ML-r²SCAN gives monoclinic Er2O2(SO4) (C2/c) a splitting of the top two valence bands of 0.000 eV.

ML-r²SCAN gives monoclinic K2LiNpSbF12 (Cc) a splitting of the top two valence bands of 0.001 eV.

ML-r²SCAN gives tetragonal Hf2NbFePb2O12 (I41md) a splitting of the top two valence bands of 0.105 eV.

ML-r²SCAN predicts that triclinic Ba6HfHg2Ir2O14 (P-1) has a splitting of the top two valence bands of 0.049 eV.

ML-r²SCAN predicts that Bi3AsO3 (C2/m) has a splitting of the top two valence bands of 0.321 eV.

ML-r²SCAN gives orthorhombic ZnF2 (Imma) a splitting of the top two valence bands of 0.143 eV.

ML-r2SCAN+rVV10 gives triclinic C25H32F6NO2PNb (P1) a splitting of the top two valence bands of 0.693 eV.

ML-r2SCAN+rVV10 gives GeAs4Te7 (P-3m1) a splitting of the top two valence bands of 0.107 eV.

ML-r2SCAN+rVV10 gives Rb2SnBrCl3 (I4mm) a splitting of the top two valence bands of 2.304 eV.

ML-r2SCAN+rVV10 predicts that monoclinic C7H6ScVO2 (P21/c) has a splitting of the top two valence bands of 0.000 eV.

ML-r2SCAN+rVV10 gives Tl2TeZn2Br4 (I4/mmm) a splitting of the top two valence bands of 0.322 eV.

ML-r2SCAN+rVV10 predicts that triclinic C9H13F3N2O (P-1) has a splitting of the top two valence bands of 0.034 eV.

ML-r2SCAN+rVV10 predicts that TlSrScBr6 (R3m) has a splitting of the top two valence bands of 0.596 eV.

ML-r2SCAN+rVV10 predicts that ZrBr4 (P2/c) has a splitting of the top two valence bands of 0.001 eV.

ML-r2SCAN+rVV10 predicts that C7H7NiBrNO (P212121) has a splitting of the top two valence bands of 0.000 eV.

ML-r2SCAN+rVV10 predicts that monoclinic TaV3O10 (C2/m) has a splitting of the top two valence bands of 0.035 eV.

ML-r2SCAN+rVV10 predicts that monoclinic SrGa2As2 (P21/c) has a splitting of the top two valence bands of 0.041 eV.

ML-r²SCAN gives triclinic LaBiO3(SO3) (P-1) a splitting of the top two valence bands of 0.036 eV.

ML-r2SCAN+rVV10 predicts that orthorhombic Y2Se2Te (Immm) has a splitting of the top two valence bands of 0.138 eV.

ML-r²SCAN gives tetragonal Li5Tb4Si4O16F (I-4) a splitting of the top two valence bands of 0.002 eV.

ML-r2SCAN+rVV10 gives monoclinic ordered KBr0.2Cl0.8 (C2/m) a splitting of the top two valence bands of 0.004 eV.

ML-r2SCAN+rVV10 predicts that monoclinic Ga2Te3 (Cc) has a splitting of the top two valence bands of 0.170 eV.

ML-r2SCAN+rVV10 predicts that tetragonal FrAuBr2Cl (I4/mmm) has a splitting of the top two valence bands of 0.943 eV.

ML-r²SCAN predicts that Fr2LaRuF10 (Fm-3m) has a splitting of the top two valence bands of 0.005 eV.

ML-r2SCAN+rVV10 predicts that triclinic C4H4ClAgN2S (P-1) has a splitting of the top two valence bands of 0.039 eV.

ML-r2SCAN+rVV10 predicts that cubic Sr7PbS8 (Fm-3m) has a splitting of the top two valence bands of 0.710 eV.

ML-r²SCAN predicts that monoclinic FrNa7Li16H24S24 (P21/m) has a splitting of the top two valence bands of 0.003 eV.

ML-r2SCAN+rVV10 predicts that RbScGeCl6 (P312) has a splitting of the top two valence bands of 1.234 eV.

ML-r2SCAN+rVV10 predicts that orthorhombic K4BaV2Se8 (Ibam) has a splitting of the top two valence bands of 0.010 eV.

ML-r2SCAN+rVV10 predicts that monoclinic Mn3Pb2Se3Br19Cl3 (C2/c) has a splitting of the top two valence bands of 0.010 eV.

ML-r2SCAN+rVV10 gives C7H7P2LaO8 (P-1) a splitting of the top two valence bands of 0.046 eV.

ML-r²SCAN gives rhombohedral AuIrO2 (R-3m) a splitting of the top two valence bands of 0.246 eV.